{"formula": "Rh2In3Te", "sg": "Pm", "xc": "ML-DFT (r2SCAN)", "width of hyperbolic range [eV]": 0.000}
{"formula": "PtGdAsO", "sg": "P4/nmm", "xc": "ML-DFT (r2SCAN)", "width of hyperbolic range [eV]": 0.917}
{"formula": "Sc4PTe3", "sg": "Cmmm", "xc": "ML-DFT (r2SCAN)", "width of hyperbolic range [eV]": 0.006}
{"formula": "In5PdSr", "sg": "P4/mmm", "xc": "ML-DFT (r2SCAN)", "width of hyperbolic range [eV]": 0.000}
{"formula": "GaSi5", "sg": "Pmma", "xc": "ML-DFT (r2SCAN)", "width of hyperbolic range [eV]": 0.140}
{"formula": "Rh6MgSb2", "sg": "C2/m", "xc": "ML-DFT (r2SCAN)", "width of hyperbolic range [eV]": 0.000}
{"formula": "MgCo2Ca", "sg": "Pm", "xc": "ML-DFT (r2SCAN)", "width of hyperbolic range [eV]": 0.000}
{"formula": "Ba2Sr6Cu4Sb3Mo9As10", "sg": "Pmm2", "xc": "ML-DFT (r2SCAN)", "width of hyperbolic range [eV]": 0.081}
{"formula": "Sn2MgCe", "sg": "P4/nmm", "xc": "ML-DFT (r2SCAN)", "width of hyperbolic range [eV]": 0.000}
{"formula": "LuAg11", "sg": "I41/amd", "xc": "ML-DFT (r2SCAN)", "width of hyperbolic range [eV]": 0.000}
{"formula": "CaPt2Cu3", "sg": "P6/mmm", "xc": "ML-DFT (r2SCAN)", "width of hyperbolic range [eV]": 0.000}
{"formula": "LiNiCa2Ge4", "sg": "Amm2", "xc": "ML-DFT (r2SCAN)", "width of hyperbolic range [eV]": 0.000}